Surrogate-model predictions

Calculations on Si_int, q = 0 in In0.5Ga0.5As, with In and Ga in alternate (001) planes (the real alloy is mostly random) with ML-r2SCAN yield a migration enthalpy of 0.57 eV.
Calculations on a nearest-neighbor pair of strontium substituting for germanium and beryllium substituting for germanium in rutile GeO2 (P42/mnm) with ML-estimated HSE06 yield a binding energy (positive if they attract) (Fermi level at mid-gap) of 0.33 eV.